Estimated by a model fitted to DFT

Crystal	Symmetry	Case	Functional	Remark	Result
α-quartz SiO2	-	aluminum–iron defect pair (Al_Si–Fe_i)	surrogate HSE06 hybrid DFT	shallow levels aren't counted	donor level (+1/0) above E_v 2.97 eV
AlN	-	vacancy-assisted diffusion of substitutional chlorine on nitrogen sites, q=+3	ML-predicted r2SCAN meta-GGA	-	migration barrier 4.57 eV
monoclinic ZrO2	P21/c	La on Zr's site next to interstitial Ni	ML-predicted HSE06 hybrid DFT	shallow levels aren't counted	triple donor level (+3/+2) above E_v 0.34 eV
monoclinic HfO2	-	magnesium–beryllium defect pair (Mg_Hf–Be_i)	ML-estimated HSE06 hybrid DFT	shallow levels aren't counted	transition level (0/−2) above E_v 5.02 eV
HfSiO4	I41/amd	aluminum–carbon defect pair (Al_Hf–C_i)	estimated HSE06 hybrid DFT	-	pairing energy for Al_Hf^-1 + C_i^0 ⇌ (Al_Hf-C_i)^-1 (energy cost of separating the pair) 0.94 eV
c-In2O3	-	calcium–cobalt defect pair (Ca_In–Co_i)	estimated HSE06 hybrid DFT	shallow levels aren't counted	double donor level (+2/+1) below E_c 1.37 eV
h-BN	-	potassium–vacancy defect pair (KB–VN)	ML-HSE06 hybrid DFT	shallow levels aren't counted	double donor level (+2/+1) above E_v 0.11 eV
GaN	-	calcium–scandium defect pair (CaGa–ScGa)	ML-estimated HSE06 hybrid DFT	shallow levels aren't counted	donor level (+1/0) above E_v 0.07 eV
MgO	-	carbon–titanium defect pair (CMg–TiMg)	ML-predicted HSE06 hybrid DFT	-	pairing energy for C_Mg^0 + Ti_Mg^0 ⇌ (C_Mg-Ti_Mg)^0 (energy cost of separating the pair) 1.53 eV
Si	Fd-3m	Mg migration by the vacancy mechanism, diamond-cubic, on Si's site, paired with a vacancy of Si, charge +2	surrogate HSE06 hybrid DFT	-	migration barrier 1.65 eV
GaAs	-	tellurium–cobalt defect pair (Te_As–Co_i)	estimated HSE06 hybrid DFT	-	pairing energy for Te_As^+1 + Co_i^+1 ⇌ (Te_As-Co_i)^+2 (energy cost of separating the pair) -0.36 eV
4H-SiC	-	magnesium–copper defect pair (Mg_C–Cu_i)	ML-HSE06 hybrid DFT	-	pairing energy for E_F at midgap (energy cost of separating the pair) 1.53 eV